Estimates, from a fitted model

ML-estimated band gap [eV]
MgAg2GeSe4 = 1.85
CsAgN2O6 = 3.74
Li3TaS4 (space group No. 215) = 3.84
In0.2Bi1.8Te3 = 0.24
WCl2 = 3.12
AgMnPS4 = 2.55
Cu0.1Cs0.9Ag5Te3 = 0.62
Zn0.84S0.95In0.16P0.05 = 2.86
Ge0.29Sn0.71Te = 0.37
AgPI2O8 = 3.13
Fe2LaSiBrO5 = 2.78
Cs6ZnTe2O10 = 3.77
GeSeS3 = 2.25
GdLiS2 = 3.37
Hf2Yb2O7 = 3.91
Ba2GdSbS0.06O5.94 = 4.34
Li0.5GePb1.61In0.14S4 = 2.05
TmPbS2Br = 2.14
AlRbSiO4 = 7.25
Ag3NbO3.24Se0.76 = 2.02
CAl1.6Cu0.4 = 1.44
TlB2.95Al0.05O5 (space group No. 19) = 4.38
Ti9Yb3Sr4P2N21 = 1.78
Hf2ON2 (space group No. 194) = 3.07
ZnRbKS2 = 3.75
Ti6Nd2Li12SrO22 = 3.74
Ti3Nd2Rb2O10 = 3.39
SnHgCdS4 = 2.11
Ca0.36Sr0.64F2 = 10.82
ordered Hf0.75Ti0.25O2 = 3.71
ZnErKS3 = 3.34
PPdO = 1.70